Task: estimate the ML-r2SCAN+rVV10 result for orthorhombic Ca₂SiO₄(100) on top of rhombohedral GeTe(112̄0) (remark: this method failed a lab check).
Answer: ideal work of separation (W_sep) 0.57 J/m²

Q: What does ML-r2SCAN+rVV10 give for cubic ZnAl₂O₄(100) on top of cubic SrMnO₃(100) (remark: this method failed a lab check)?
A: The ideal work of separation (W_sep) is 2.95 J/m².

Q: What does ML-r2SCAN+rVV10 give for tetragonal CoGa₃(111) on top of hexagonal BaAgP(0001) (remark: this method failed a lab check)?
A: The ideal work of separation (W_sep) is 1.14 J/m².

Q: What does ML-r2SCAN+rVV10 give for fcc Pd(100) on top of orthorhombic Y₃Ge₅(001) (remark: this method failed a lab check)?
A: The ideal work of separation (W_sep) is 4.16 J/m².

Q: What does ML-r2SCAN+rVV10 give for orthorhombic Ca₃AsN(100) on top of cubic NaCl(100) (remark: this method failed a lab check)?
A: The ideal work of separation (W_sep) is 0.48 J/m².

Q: What does ML-r2SCAN+rVV10 give for tetragonal ZrAl₃(001) on top of cubic Yb(111) (remark: this method failed a lab check)?
A: The ideal work of separation (W_sep) is 2.26 J/m².

Q: What does ML-r2SCAN+rVV10 give for monoclinic NbAs₂(201̄) on top of cubic SrTiO₃(100) (remark: this method failed a lab check)?
A: The ideal work of separation (W_sep) is 0.80 J/m².

Q: What does ML-r2SCAN+rVV10 give for cubic MgSe(100) on top of trigonal Ho₂O₂Se(011̄1) (remark: this method failed a lab check)?
A: The ideal work of separation (W_sep) is 0.87 J/m².

Task: estimate the ML-r2SCAN+rVV10 result for cubic NaCl(100) on top of rhombohedral KLaTe₂(101̄4) (remark: this method failed a lab check).
Answer: ideal work of separation (W_sep) 0.35 J/m²

Q: What does ML-r2SCAN+rVV10 give for tetragonal NbP(103) on top of zinc-blende ZnTe(111)A, fit 3 (remark: this method failed a lab check)?
A: The ideal work of separation (W_sep) is 0.83 J/m².

Q: What does ML-r2SCAN+rVV10 give for cubic CdS(100) on top of tetragonal Ca₄As₂O(001) (remark: this method failed a lab check)?
A: The ideal work of separation (W_sep) is 1.19 J/m².

Q: What does ML-r2SCAN+rVV10 give for body-centered tetragonal In(110) on top of tetragonal BaMoO₄(001) (remark: this method failed a lab check)?
A: The ideal work of separation (W_sep) is 0.38 J/m².

Task: estimate the ML-r2SCAN+rVV10 result for monoclinic LaVO₄(011) on top of cubic AlP(110), fit 2 (remark: this method failed a lab check).
Answer: ideal work of separation (W_sep) 1.03 J/m²

Q: What does ML-r2SCAN+rVV10 give for fcc Pd(110) on top of tetragonal Sr₂TiO₄(001) (remark: this method failed a lab check)?
A: The ideal work of separation (W_sep) is 1.42 J/m².

Task: estimate the ML-r2SCAN+rVV10 result for P-421m BaSe3(001) on Cmcm NbB(001) (remark: this method failed a lab check).
Answer: ideal work of separation (W_sep) 2.47 J/m²

Q: What does ML-r2SCAN+rVV10 give for cubic LaSb(100) on top of tetragonal MoO₂(100) (remark: this method failed a lab check)?
A: The ideal work of separation (W_sep) is 1.09 J/m².